Rough figures, taken from calculations and perturbed at random.

Modelling interstitial silver (Agᵢ) diffusion in cubic copper(I) oxide (Cu₂O) (Pn3̄m, no. 224, cuprite, charge state +1) (remark: The lowest form's or the saddle's largest moves, in the smaller cell and then in HSE06, add up to over 0.8 Å, so HSE06's value is less sure) with approximate DFT (r2SCAN), one finds that the migration energy (E_m) for three-dimensional transport is 0.17 eV.
The predicted band offset shift (InAs − GaSb) for B in place of Ga at the interface of InAs on GaSb(001) (1.33×10¹⁴ per cm²), using approximate hybrid DFT (HSE06), is 0.0 eV.
Evaluating the minimum computed energy of the pair at 4.56 Å relative to the pair at its shortest separation (total charge 0) for F on O's site next to Sr on La's site in rhombohedral LaAlO3 (R-3c) with approximate DFT (r2SCAN) gives 0.13 eV.
Question: For phosphorus incorporated on the silicon sublattice adjacent to a carbon monovacancy in 3C-silicon carbide, what is the minimum computed energy of the pair at 3.61 Å relative to the pair at its shortest separation (total charge +1) in approximate DFT (r2SCAN)? Answer: about 0.9 eV.
With the approximate DFT (r2SCAN) functional, the E(solute at interface) − E(solute in bulk In₀.₅Ga₀.₅P) for O in place of P at the interface of In0.5Al0.5P on In0.5Ga0.5P(001) (1.55×10¹⁴ per cm²) works out to -0.9 eV.
Applied to Si on Zr's site next to Ta on Zr's site in monoclinic ZrO2 (P21/c) (remark: some electrons of Si_Zr–Ta_Zr(-2) may be the host's own), approximate DFT (r2SCAN) gives the trap level E_t − E_v (-/2-) as about 4.05 eV.
Our approximate PBE0 estimate of the trap level E_t − E_v (-/2-) for carbon incorporated on the nitrogen sublattice adjacent to a boron monovacancy in cubic boron nitride (BN) (F4̄3m, no. 216) (remark: C_N–v_B can rearrange into a lower defect) is 2.8 eV.
Approximate DFT (r2SCAN) E_b (Ga_Si′ + Ti_Si× → (Ga_Si-Ti_Si)′, > 0 is attractive) for gallium incorporated on the silicon sublattice adjacent to titanium incorporated on the silicon sublattice in 4H-silicon carbide: about -0.1 eV.
Approximate DFT (r2SCAN) puts the E_bind of the vacancy-impurity complex (attractive if > 0) for V_Pt-mediated Sn_Pt diffusion in cubic platinum (Pt) (Fm3̄m, no. 225, fcc) at 0.13 eV.
In approximate DFT (r2SCAN), the trap level E_t − E_v (-/3-) associated with In on Hf's site next to Mg on Hf's site in monoclinic HfO2 (P21/c) is 0.81 eV.
Next is the 2D heterostructure SnSe₂/Mo₀.₂₅W₀.₇₅Te₂ (remark: unreliable, as it has next to no gap; this method failed a lab check: barrier for holes), where approximate r2SCAN+rVV10 with HSE06 band edges puts the valence band offset (Mo₀.₂₅W₀.₇₅Te₂ relative to SnSe₂) at 1.08 eV.
The approximate DFT (r2SCAN) prediction for the unrelaxed W_ad of largely disordered Ta3Be on amorphous HfO2 with 2 O/nm² between them (remark: a learned potential made the glass) is about 3.3 J/m^2.
With exchange and correlation described by approximate DFT (r2SCAN), the [0 0 1] migration barrier for Ru migration by the interstitial mechanism in HfSiO4 (I41/amd, zircon-type, charge +1, unpaired electrons: 1) (remark: If the spin changes on the way, to 3 unpaired electrons, the barrier in r2SCAN could be as low as 1.05 eV; If the spin changes on the way, to 3 unpaired electrons, the barrier in HSE06 could be as low as 1.08 eV) is 1.58 eV.
Turning to Ba in the W matrix (T = 450 K), the approximate DFT (r2SCAN) solute segregation energy at the strongest trapping site amounts to about -4.0 eV.
